Estimates, from a fitted model

# ML-estimated volume per atom [Å³]
YPO4·H2O is 10.3
K2ZnFeC6N6 is 16.6
CuV3Fe3O12 is 12.0
V1.5Hf1.5Ga2N is 14.1
AuAl2Ni is 14.6
SiAg2H6Nb4N2F6 is 11.0
MnDy2K4S2O8 [P2_1/c] is 17.1
Fe1.5Co1.5Ge is 11.8